# Estimates from a network trained on simulations for known or invented materials (not first-principles results)

antifluorite sodium monoxide, Mg_Na defect by ML-r2SCAN+rVV10 with HSE06 band edges (remark: further charges may be stable) => ε(+/0) − E_v 3.52 eV
In0.25Ga0.75As/Al0.25Ga0.75As0.625Sb0.375 heterojunction, (001) orientation, at the in-plane lattice constant of In0.125Ga0.875As by ML-HSE06 + SOC (remark: this method failed a lab check) => valence band offset (first layer relative to the second layer) -0.32 eV
sodium cadmium arsenide Na4CdAs2 (R-3m), for T = 300 K by ML-r2SCAN+rVV10 => monoisotopic lattice thermal conductivity 1.82 W m⁻¹ K⁻¹
Zr2Zn2SbAs3 (C2), Pd_Zn defect by ML-HSE06 (remark: further charges may be stable) => acceptor ionization energy (0/−) 0.35 eV